Estimated by a model fitted to DFT

wurtzite GaN, C on N's site next to Y on Ga's site / surrogate HSE06 (remark: shallow levels aren't counted) / transition level above valence band (+5/+3) 0.03 eV